Machine-learning estimates, not calculations

{"compound": "3C-silicon carbide", "space_group": "F-43m, No. 216", "system": "diffusion of C-site H via C vacancies, charge state -2", "method": "ML-predicted DFT-r2SCAN", "migration barrier [eV]": 3.27}